Estimated by a model fitted to DFT

α-W(110)/CoGa₃(001) interface by surrogate r²SCAN+rVV10 -> work of interfacial separation 3.95 J m⁻²